The numbers that follow are not calculations or measurements: all are machine-learned estimates of what the specified method would give. Some random noise has been added.

[ML-DFT-HSE06] The total binding energy for a vacancy decorated with two S on adjacent substitutional sites in Si (remark: all defects neutral) is about 5.59 eV.
According to ML-DFT-r2SCAN, the relaxed work of separation for the Bi (0001)-on-TaN-terminated tungsten carbide-type TaN (101̄1) interface carrying 6.9 atoms of oxygen per square nanometre (remark: not checked against measurements) equals 0.0 J/m^2.
With ML-DFT-r2SCAN, the separation energy per unit area (after relaxation, impurity kept on the side that minimizes the energy) for the Cu (111)-on-TiN (001) interface carrying sulfur at an areal density of 5.6 nm^-2 (remark: not checked against measurements) is about 0.79 J/m^2.
Note that the ML-DFT-r2SCAN segregation energy (energy change on moving the dopant from inside the semiconductor to its most stable interface site) for carbon on the Si sublattice in the interfacial region of Ta₂Co/Si (001) (remark: an idealized interface) is -0.7 eV.
Estimated relaxed film-substrate work of separation for the Pt₃Sn (111)/V-terminated VB₂ (0001) interface with 11.0 atoms of titanium per square nanometre (remark: this method has passed no lab check, and failed one on pairs that react) (ML-r²SCAN+rVV10): 5.43 J/m^2.
The entry for one tin atom in place of a host Si atom at the interface that SiGe₃ (001) forms with Ta₀.₈Zr₀.₂O₂.₄ (remark: an idealized interface; a learned potential made the glass) records the ML-DFT-r2SCAN segregation energy per atom (most stable interface position minus a position inside the semiconductor) as about -0.13 eV.
Property: binding energy E_b for neutral pair from neutral constituents (isolated defects minus complex); system: the Ge(Ti)-Hf(Ti) complex in rutile (TiO2); ML-DFT-HSE06 value: 0.46 eV.
